Output of a DFT surrogate for real and hypothetical materials (not first-principles results).

ML-DFT (r2SCAN) run on Sc3Ni2Pt8Rh3 (space group P4/mmm) finished: bulk modulus = 217 GPa